| Compound | Space group | Case | Theory | Remark | Result |
|---|---|---|---|---|---|
| CrNi | Pmma | - | ML-r²SCAN | - | transverse sound speed 3.36 km/s |
| Y2Co3Al9 | C2/c | - | ML-r²SCAN | - | magnetisation 0.028 T |
| Pd(111)/TaN-ended Ta2N(−12−11) stack | - | - | ML-r2SCAN+rVV10 | - | spacing 2.12 Å |
| Bi4Se3(0001) grown on ZnO(0001)A | - | - | ML-r2SCAN+rVV10 | - | shortest distance across 2.12 Å |
| Cd5Mn3Cl16 | Cm | - | ML-r2SCAN+U+rVV10 | - | magnetisation 0.009 T |
| Tl4RuP | P-4m2 | - | ML-r²SCAN | - | interband ε2 (1.5 eV) 26.1 |
| Ba4NiPd | C2/c | - | ML-r²SCAN | - | vibrational free energy (50 K) 10.1 meV/atom |
| amorphous La54Hf30Ta16 oxide | - | - | ML-r2SCAN with HSE06's shift | a learned potential made the glass; this method failed a lab check | refractive index at 633 nm 2.070 |
| Li2BaSiO4 (lithium barium orthosilicate) | P63cm | - | ML-r²SCAN | - | ionic permittivity 9.0 |
| RbCe4P5 | P21/c | - | ML-HSE06 | - | predicted band gap with spin-orbit coupling 0.31 eV |
| Y4SbAuN | I4/mmm | - | ML-r2SCAN+rVV10 | - | mean interband ε2 from 800 to 2500 nm 23.1 |
| LaCuGa3 | I-4m2 | - | ML-r²SCAN | - | cohesive energy with spin-orbit coupling 3.82 eV/atom |
| Ge3Si13 | P1 | substitutional As on the Ge site | ML-HSE06 | further charges may be stable | transition level below conduction band (+1/0) 0.02 eV |
| Nb2Pd9Pt | P4/mmm | - | ML-r²SCAN | - | plasmonic quality −ε1/ε2 at 633 nm 0.06 |
| W(110) on GaPO4(01−12) (berlinite structure) | - | - | ML-r2SCAN+rVV10 | this method failed a lab check | work of adhesion (at most twice the metal's surface energy) 1.83 J/m² |
| YZr2Ge9 | R3m | - | ML-r²SCAN | - | interband ε2 (0.75 eV) 64 |
| YRuSi | P4/nmm | - | ML-r²SCAN | - | resistivity times mean free path 15.0 ×10⁻¹⁶ Ω m² |
| TiMoP | Pnma | - | ML-r²SCAN | - | interband ε2 (1 eV) 35.6 |
| CaFe2O4-type BaGd2O4 | - | - | ML-r2SCAN+rVV10 | - | elastic constant (C44) 57.3 GPa |
| SbAsTe3 | C2/m | - | ML-r2SCAN+rVV10 | - | elastic constant (C12) 17 GPa |
| MgV2OF5 | P42/nnm | - | ML-r2SCAN+U and HSE06 | - | electronic polarisability 10.9 Å³ per formula unit |
| TiGe3Ni2Al2 | P-4m2 | - | ML-r²SCAN | - | resistivity times mean free path 18.1 ×10⁻¹⁶ Ω m² |
| CaZn2WN4 | Pbca | - | ML-r²SCAN | - | hole polaron binding 130 meV |
| Ag4IrPt3 | P4/mmm | - | ML-r²SCAN | probably metallic, and in good metals electrons carry most of the heat | minimum lattice thermal conductivity 0.675 W/(m K) |